Estimates from a network trained on simulations for known or invented materials (not simulated directly):

With ML-DFT-r2SCAN, we obtain for Eu3B2As4H24 (R-3c) an electron Frohlich coupling of 2.86.